# Values estimated by a neural network (not first-principles results)

1. amorphous Ge30S39Se31: ML-r2SCAN+rVV10 (remark: a learned potential made the glass) E_form -0.22 eV/atom
2. amorphous W79Nb21: ML-r²SCAN (remark: a learned potential made the glass) E_form 0.37 eV/atom
3. Sb64H30O6 glass (ρ = 3.102 g/cm³): ML-r2SCAN+rVV10 (remark: a learned potential made the glass) E_form 0.28 eV/atom
4. amorphous Cu45Nb23Si18Al14: ML-r²SCAN (remark: a learned potential made the glass) E_form -0.16 eV/atom
5. 81ZrO2–19Nb2O5 glass (mol%): ML-r2SCAN+rVV10 (remark: a learned potential made the glass) E_form -3.38 eV/atom
6. W0.55Te0.45O1.983N0.378 glass: ML-r2SCAN+rVV10 (remark: a learned potential made the glass) E_form -1.69 eV/atom
7. amorphous Al70W30 oxynitride with 24% N: ML-r2SCAN+rVV10 (remark: a learned potential made the glass) E_form -2.42 eV/atom
8. 67.2Ta2O5–27.6ZrO2–5.2Y2O3 glass (mol%): ML-r2SCAN+rVV10 (remark: a learned potential made the glass) E_form -3.17 eV/atom
9. Mg27Ge34S39 glass: ML-r2SCAN+rVV10 (remark: a learned potential made the glass) E_form -0.75 eV/atom
10. 96Nb2O5–4Y2O3 glass (mol%): ML-r2SCAN+rVV10 (remark: a learned potential made the glass) E_form -2.88 eV/atom
11. amorphous Si44H33N23 at 2.982 g/cm³: ML-r2SCAN+rVV10 (remark: a learned potential made the glass) E_form -0.19 eV/atom
12. amorphous Mo94P6 oxynitride with 67% N: ML-r2SCAN+rVV10 (remark: a learned potential made the glass) E_form -1.05 eV/atom
13. Zr74N18Si8 glass (ρ = 2.698 g/cm³): ML-r2SCAN+rVV10 (remark: a learned potential made the glass) E_form -0.58 eV/atom
14. glassy Si–Pb–Nb–O–N (25.5 at.% Si, 7.7 at.% Pb, 5.4 at.% Nb, 39.2 at.% O and 22.1 at.% N): ML-r2SCAN+rVV10 (remark: a learned potential made the glass) E_form -2.07 eV/atom
15. amorphous Zn32Sn24Ga23Zr21 oxide: ML-r2SCAN+rVV10 (remark: a learned potential made the glass) E_form -2.21 eV/atom
16. 70.1SiO2–19.5K2O–6.5Na2O–3.9B2O3 glass (mol%): ML-r2SCAN+rVV10 (remark: a learned potential made the glass) E_form -2.74 eV/atom